Surrogate-model predictions

{"compound": "monoclinic ZrO2", "system": "C on O's site next to C on Zr's site", "method": "estimated HSE06", "binding energy (positive if they attract) (between neutral defects) [eV]": 3.53}